ML-r2SCAN meta-GGA gives Ta5Ge (P-3c1) a resistivity–mean free path product along the best axis of 16.6 ×10⁻¹⁶ Ω m². ML-r2SCAN meta-GGA gives tetragonal Rh₅ZnAl₂ (I4/mmm, #139) a resistivity–mean free path product along the best axis of 10.8 ×10⁻¹⁶ Ω m². ML-r2SCAN meta-GGA gives monoclinic YPt₃As₂ (C2/m, #12) a resistivity–mean free path product along the best axis of 21.7 ×10⁻¹⁶ Ω m². ML-r2SCAN meta-GGA predicts that Mg5In2Sn (I-42m) has a resistivity–mean free path product along the best axis of 12.2 ×10⁻¹⁶ Ω m². ML-r2SCAN meta-GGA predicts that hexagonal La₅Sb₄ (P6₃/mcm, #193) has a resistivity–mean free path product along the best axis of 23.2 ×10⁻¹⁶ Ω m². ML-r2SCAN meta-GGA predicts that trigonal BaSrPtAu (P3m1, #156) has a resistivity–mean free path product along the best axis of 20.7 ×10⁻¹⁶ Ω m². ML-r2SCAN meta-GGA predicts that orthorhombic Sr₈RhGa₂ (I222, #23) has a resistivity–mean free path product along the best axis of 39.4 ×10⁻¹⁶ Ω m². ML-r2SCAN meta-GGA predicts that trigonal V₂Ta₃Ti₄ (P-3m1, #164) has a resistivity–mean free path product along the best axis of 12.8 ×10⁻¹⁶ Ω m². ML-r2SCAN meta-GGA gives orthorhombic Sc₃Bi₂B₂ (Cmmm, #65) a resistivity–mean free path product along the best axis of 13.0 ×10⁻¹⁶ Ω m². ML-r2SCAN meta-GGA gives monoclinic Sr₄IrCa (C2/c, #15) a resistivity–mean free path product along the best axis of 30.2 ×10⁻¹⁶ Ω m². ML-r2SCAN meta-GGA predicts that tetragonal Ca₁₁Zn₄In₆Ag₁₀Ir₁₅ (I-42m, #121) has a resistivity–mean free path product along the best axis of 21.8 ×10⁻¹⁶ Ω m². ML-r2SCAN meta-GGA gives monoclinic BaSr₂PtO₆ (P2₁/c, #14) a resistivity–mean free path product along the best axis of 78 ×10⁻¹⁶ Ω m². ML-r2SCAN meta-GGA predicts that tetragonal Ba₅Zr₄TiGa₇ (P4/mmm, #123) has a resistivity–mean free path product along the best axis of 23.7 ×10⁻¹⁶ Ω m². ML-r2SCAN+rVV10 gives orthorhombic La₃Pt₂Bi₃ (Cmcm, #63) a resistivity–mean free path product along the best axis of 54.8 ×10⁻¹⁶ Ω m². ML-r2SCAN meta-GGA predicts that triclinic Mg₅In₆ (P-1, #2) has a resistivity–mean free path product along the best axis of 10.7 ×10⁻¹⁶ Ω m². ML-r2SCAN meta-GGA gives Pd2AgAl3 (P-3m1) a resistivity–mean free path product along the best axis of 11.1 ×10⁻¹⁶ Ω m². ML-r2SCAN meta-GGA predicts that triclinic Ta₄Fe₂Pt₉Rh₁₂ (P-1, #2) has a resistivity–mean free path product along the best axis of 14.0 ×10⁻¹⁶ Ω m². ML-r2SCAN meta-GGA predicts that monoclinic SrY₆In₂Pd₂ (C2, #5) has a resistivity–mean free path product along the best axis of 30.2 ×10⁻¹⁶ Ω m². ML-r2SCAN meta-GGA gives rhombohedral Ca₄Al₁₅ (R-3m, #166) a resistivity–mean free path product along the best axis of 17.4 ×10⁻¹⁶ Ω m². ML-r2SCAN meta-GGA predicts that tetragonal PdCu₂Zn₄ (I4/mmm, #139) has a resistivity–mean free path product along the best axis of 9.7 ×10⁻¹⁶ Ω m². ML-r2SCAN meta-GGA predicts that monoclinic LaMg₂Zn₄Ge₂ (C2/c, #15) has a resistivity–mean free path product along the best axis of 17.4 ×10⁻¹⁶ Ω m². ML-r2SCAN meta-GGA gives tetragonal Sr₁₀Sc₃Ag₂₄Hg₂ (I-42m, #121) a resistivity–mean free path product along the best axis of 24.0 ×10⁻¹⁶ Ω m². ML-r2SCAN meta-GGA predicts that CaLaZn2Al4 (Amm2) has a resistivity–mean free path product along the best axis of 20.0 ×10⁻¹⁶ Ω m². ML-r2SCAN meta-GGA predicts that monoclinic La₈AgSc₂ (C2/m, #12) has a resistivity–mean free path product along the best axis of 21.4 ×10⁻¹⁶ Ω m². ML-r2SCAN meta-GGA predicts that tetragonal Nb₄PtRu (P4/mmm, #123) has a resistivity–mean free path product along the best axis of 7.8 ×10⁻¹⁶ Ω m². ML-r2SCAN meta-GGA gives orthorhombic NiRuZnGe (Pmmm, #47) a resistivity–mean free path product along the best axis of 10.9 ×10⁻¹⁶ Ω m². ML-r2SCAN meta-GGA gives trigonal Ba₂YPt₆ (P-3m1, #164) a resistivity–mean free path product along the best axis of 19.1 ×10⁻¹⁶ Ω m². ML-r2SCAN meta-GGA predicts that orthorhombic Ca₁₂GePd₁₀Au (Immm, #71) has a resistivity–mean free path product along the best axis of 20.6 ×10⁻¹⁶ Ω m². ML-r2SCAN meta-GGA gives rhombohedral Mg₃Pt₂Al₇ (R-3m, #166) a resistivity–mean free path product along the best axis of 12.9 ×10⁻¹⁶ Ω m². ML-r2SCAN meta-GGA predicts that rhombohedral YFe₃Si₇ (R-3c, #167) has a resistivity–mean free path product along the best axis of 33.0 ×10⁻¹⁶ Ω m². ML-r2SCAN meta-GGA predicts that monoclinic Bi₄Ga₃Sn₂ (C2/m, #12) has a resistivity–mean free path product along the best axis of 11.7 ×10⁻¹⁶ Ω m². ML-r2SCAN meta-GGA predicts that orthorhombic HfMn₂VGa (Cmcm, #63) has a resistivity–mean free path product along the best axis of 14.4 ×10⁻¹⁶ Ω m².